Surrogate-model predictions

formula  functional  remark  work of separation [J/m²]
P4/mmm MnPt(001) on P-6m2 WN(0001)  estimated r2SCAN+rVV10  -  5.22
TiAl₃(001) [I4/mmm] on top of LuIr₂(110) [Fd3̄m]  estimated r2SCAN+rVV10  -  4.56
Hf₂S(0001) [P6₃/mmc] on top of YZn(100) [Pm3̄m]  estimated r2SCAN+rVV10  -  3.22
SiO₂(101) [I4̄2d] on top of Li₂ZrF₆(101̄0) [P3̄1m]  estimated r2SCAN+rVV10  -  1.54
Fm-3m Pt(100) on Cmcm SnSe(010)  estimated r2SCAN+rVV10  this method failed a lab check: work of separation  2.07
VTc(110) [Pm3̄m] on top of LaInO₃(001) [Pnma]  estimated r2SCAN+rVV10  this method failed a lab check: work of separation  2.98
Pd₃Sn(111) [Pm3̄m] on top of Na₂O(111) [Fm3̄m]  estimated r2SCAN+rVV10  this method failed a lab check: work of separation  0.6
P4/mmm TiAl(101) on Immm Na2PtO2(011)  estimated r2SCAN+rVV10  this method failed a lab check: work of separation  0.83
Li₂S(110) [Fm3̄m] on top of Sr₃SiO(100) [Pnma]  estimated r2SCAN+rVV10  -  0.63
MoP(0001) [P6̄m2] on top of YCu₅(0001) [P6/mmm]  estimated r2SCAN+rVV10  -  3.84
PtSi(011) [Pnma] on top of Cu(100) [Fm3̄m]  estimated r2SCAN+rVV10  -  2.71
PtSi(101) [Pnma] on top of KDyS₂(0001) [R3̄m]  estimated r2SCAN+rVV10  this method failed a lab check: work of separation  0.41